According to ML-r²SCAN, amorphous Sr52Si32Al16 oxynitride with 37% N (remark: a learned potential made the glass) has an estimated Eg including tail states of 2.46 eV. At the ML-HSE06 level, melt-quenched amorphous Si0.51Ta0.44Al0.05O2.195 (remark: a learned potential made the glass) shows an estimated Eg including tail states of 5.03 eV. At the ML-r²SCAN level, the (102) surface of BaCO3 (P4122) shows an E_vac − E_VBM of 5.10 eV. According to ML-r2SCAN on a learned potential's paths, migration of the Lu interstitial in Sc3LuO6 (R-3) (ion charge: 2, path: the easiest) has an Em of 1.58 eV. According to ML-r2SCAN+rVV10, melt-quenched amorphous In0.75Sn0.1Ga0.09Y0.06O1.55 (remark: a learned potential made the glass) has a formation energy per atom (E_form) of -1.91 eV atom⁻¹. According to an ML model of a learned potential, melt-quenched amorphous Si0.43Sc0.31Al0.26OxNy (N/(N+O) = 0.2) has a density (d) of 3.01 g cm⁻³. At the ML-r2SCAN+rVV10 with HSE06 band edges level, Fm-3m BaTe(100) on F-43m AgI(110) shows an Ev(BaTe) - Ev(AgI) of 0.38 eV. At the ML-r2SCAN with HSE06 band edges level, interstitial F (F_i) in Y3LiK2F12 (R-3m) (remark: further charges may be stable) shows a trap level Et − Ev (+/0) of 1.05 eV. According to ML-HSE06, C12H11NO3 (Pc) (remark: without LO-TO splitting) has a highest Γ-point phonon frequency of 3272 cm^-1. According to ML-r²SCAN, La2Ag5Zn5 (Pmmm) has an E_f of -0.27 eV atom⁻¹. According to ML-r2SCAN+rVV10 with HSE06 band edges, CuZn(110) on WO3(−101) (monoclinic tungsten trioxide structure) has a φBn of 0.02 eV. At the ML-r²SCAN level, the (001) surface of IrNi2Zn3Zr3 (Pmmn) shows a H adsorption energy (r2SCAN) of -0.85 eV. At the ML-r²SCAN level, the ScPd/c-BN(110) interface shows an interfacial energy of 2.41 J m-2. At the ML model of the study of adsorption in HSE06 (starting from r2SCAN's structures) level, the (101) surface of PtMnS (Pnma) shows an adsorption energy E_ads of OH calculated with the HSE06 hybrid functional of 0.21 eV. According to ML-r²SCAN, a Be3Mo electrode on HfO2 (remark: a learned potential made the glass) has an unrelaxed W_sep of 3.28 J m-2. According to ML-r2SCAN+rVV10 with HSE06 band edges, Pm-3m NbO(110) on I-42d CuAlS2(101), fit 2 (remark: this method failed a lab check) has a φBn of 1.39 eV. According to ML-r2SCAN+rVV10, melt-quenched amorphous Ge26Se46Te28 (remark: a learned potential made the glass) has a mass per unit volume of 4.64 g cm⁻³. According to ML-HSE06, CrNiMg2F7 (P4) has an ε∞ of 2.24. According to ML-r²SCAN, the (001) surface of NbTa4C4 (I4/m) has a vacuum work function of 3.67 eV. At the ML-r²SCAN level, Tl in Mo at 900 K shows a GB segregation free energy of -1.31 eV. According to ML-r2SCAN+rVV10, LuLi3At6 (C2) has an electron band mass of 0.92 m_0. At the ML-r2SCAN+rVV10 level, KSiTe2 (Pc) shows an E_f of -0.61 eV atom⁻¹. At the ML-r2SCAN+rVV10 with HSE06 band edges level, the phosphorene monolayer/Ni(100) interface (remark: this method failed a lab check) shows a φBn of 0.52 eV. According to ML-r2SCAN+rVV10, the (001) surface of Sr2SnMgSe4 (P2/m) (from the bulk band edges) has an E_vac − E_VBM of 3.77 eV. At the ML-r²SCAN level, In2Ir2Mg (Immm) shows an unscreened plasma frequency of 5.35 eV. According to ML-r2SCAN with HSE06 band edges, substitutional Co on the vanadium site (Co_V) in VAgO3 (Cm) (remark: further charges may be stable) has an acceptor ionization energy (0/-) of 1.17 eV. According to ML-HSE06 + SOC, the Si1−xGex (x = 0.75)/Si1−xGex (x = 0.71875) interface, coherently strained to (110)-oriented Si0.09375Ge0.90625 (remark: this method failed a lab check) has an Ec(Si0.28125Ge0.71875) - Ec(Si0.25Ge0.75) of -0.02 eV. At the ML-r2SCAN+rVV10 level, amorphous In50Sn22Ga19Zn9 oxide (remark: a learned potential made the glass) shows a formation energy per atom (E_form) of -1.80 eV atom⁻¹. According to ML-r2SCAN+rVV10 with HSE06 band edges, Al(111) bonded to MgCO3(10−14) has a φBn of 2.08 eV. At the ML-r²SCAN level, Nb2Sc3C4 (C2/m) shows an unscreened plasma frequency of 2.80 eV. According to ML-HSE06, Ag3CrO4Br (P4/nmm) has an estimated E_gap of 2.15 eV. At the ML-r²SCAN level, RhPd5Nb (P4/mmm) shows an E_f of -0.26 eV atom⁻¹.